an ML model of a learned potential gives amorphous Si53Sr28Al19 oxide a density of 3.0 g/cm³.

an ML model of a learned potential predicts that melt-quenched amorphous Te-Ge-Ga (15 at.% Ge and 13 at.% Ga, balance Te) has a density of 5.3 g/cm³.

an ML model of a learned potential predicts that amorphous S95Ta5 oxide has a density of 3.1 g/cm³.

an ML model of a learned potential gives amorphous Si40Ta23Mg20Al17 oxide a density of 3.9 g/cm³.

an ML model of a learned potential gives melt-quenched amorphous S-Ga-Te (29 at.% Ga and 15 at.% Te, balance S) a density of 3.6 g/cm³.

an ML model of a learned potential predicts that amorphous Se oxynitride with 19% N has a density of 3.8 g/cm³.

an ML model of a learned potential gives melt-quenched amorphous Se-Si-S (30 at.% Si and 24 at.% S, balance Se) a density of 2.6 g/cm³.

an ML model of a learned potential gives amorphous Al44Ta33Si23 oxide a density of 4.3 g/cm³.